Within ML-r²SCAN+rVV10, Sb₂Te₆Y₇ [P1, #1] is found to have a formation enthalpy of -1.58 eV atom⁻¹.
Within ML-r²SCAN+rVV10 with HSE06 band edges, LaScO₃ (100) covered by tetragonal BaTiO₃ (100) is found to have a valence-band edge of BaTiO₃ above that of LaScO₃ of 0.15 eV.
AlN (10-10) covered by SnS (100) was studied in ML-r²SCAN+rVV10 with HSE06 band edges, where its valence-band edge of SnS above that of AlN equals 2.07 eV.
Within ML-r²SCAN+rVV10 with HSE06 band edges, P63/mmc La(0001) on Pnma CaSnO3(010) (remark: this method failed a lab check) is found to have an electron barrier height of -0.04 eV.
As₃Ba₄F₂₄H [P-1, #2] was studied in ML-r2SCAN, where its B0 equals 31.5 GPa.
the Ru (0001)/CaWO₄ (001) (scheelite structure) interface was studied in ML-r²SCAN+rVV10 (remark: this method failed a lab check), where its interfacial cleavage energy equals 0.97 J/m².
Within ML-HSE06, AgCuO₂₃W₇Zn₇ [Cmm2, #35] is found to have a predicted VBM–CBM gap of 1.64 eV.
Tl₃PuO₄(OH)₂·3H₂O [C2/c, #15] was studied in ML-r²SCAN and HSE06, where its high-frequency dielectric constant equals 3.58.